Machine-learning estimates, not calculations

AlN in P63mc, S on the N site paired with a N vacancy in charge state +4, wurtzite; ML-estimated r2SCAN; long-range migration barrier 2.91 eV
BeO in P63mc, P interstitial in charge state -1, wurtzite; estimated r2SCAN; long-range migration barrier 1.59 eV
Si3N4, Re on interstitial sites with charge +2, β-phase; ML-estimated r2SCAN; long-range migration barrier 0.7 eV
MgO in Fm-3m, antimony migration by the interstitial mechanism, rock-salt, charge +3; estimated r2SCAN; migration energy 2.27 eV
bixbyite Y2O3, S in interstitial configuration with charge +2; ML-predicted r2SCAN; migration energy 1.65 eV
α-Al2O3, Fe in interstitial configuration [0]; ML-HSE06; migration enthalpy 1.99 eV
ZnSe in F-43m, Sb atom at an interstitial site with charge -1, zinc-blende; surrogate r2SCAN; energy barrier for diffusion (excluding formation) 0.79 eV
Y3Al5O12 in Ia-3d, migration of interstitial As, garnet, charge +5; ML-estimated r2SCAN; rate-limiting migration barrier 1.66 eV
In2O3 in Ia-3, Mo migration by the interstitial mechanism, bixbyite, charge +4; surrogate HSE06; diffusion barrier 1.6 eV
SiC in F-43m, vacancy-mediated Sn diffusion, 3C, on C's site, paired with a vacancy of C, charge -2; estimated HSE06; migration energy 5.14 eV
Si in Fd-3m, Mn_Si–V_Si pair [-1], diamond-cubic; ML-predicted HSE06; kinetic barrier to long-range diffusion 1.48 eV
fluorite-type CoSi2, B_Co–V_Co pair; ML-predicted r2SCAN; hopping barrier for long-range diffusion 2.41 eV
YF3 in Pnma, diffusing Ta interstitials in charge state +3, orthorhombic; ML-estimated HSE06; migration barrier 1.86 eV
ZrN, B_Zr + V_Zr complex, rock-salt; surrogate r2SCAN; diffusion barrier 2.86 eV
ZnTe in F-43m, Sn interstitial carrying total charge -2, zinc-blende; surrogate r2SCAN; long-range migration barrier 0.89 eV
rhombohedral LaAlO3, Sb on interstitial sites with charge -1; surrogate r2SCAN; long-range migration barrier 0.9 eV
CdTe in F-43m, N migration by the interstitial mechanism, zinc-blende, charge +1; ML-predicted r2SCAN; migration enthalpy 0.85 eV
ZnS, La atom at an interstitial site in the +3 charge state, zinc-blende; surrogate r2SCAN; activation energy for migration 1.36 eV
MoS2 in P63/mmc, vanadium migration by the interstitial mechanism, bulk 2H, charge +3; estimated r2SCAN; migration barrier 1.3 eV
monoclinic HfO2, +2 state of interstitial Cr; ML-estimated r2SCAN; migration barrier 3 eV
anatase TiO2, vacancy-mediated Ca_Ti (V_Ti partner) in the -6 charge state; estimated HSE06; energy barrier for diffusion (excluding formation) 2.17 eV
fluorite CaF2, Pt interstitial with charge 0; ML-estimated r2SCAN; diffusion barrier 1.01 eV
zinc-blende GaSb, vacancy-assisted Nb on Ga sites (with V_Ga) carrying total charge -1; ML-predicted r2SCAN; activation energy for migration 1.92 eV
Ga2O3, interstitial He atom [0], β-phase; ML-estimated r2SCAN; long-range migration barrier 0.54 eV